glassy Al–Si–B–O–N (17.3 at.% Al, 13.6 at.% Si, 10.3 at.% B, 39.4 at.% O and 19.4 at.% N) | ML-r²SCAN+rVV10 (remark: a learned potential made the glass) | Young's modulus (Y) 133 GPa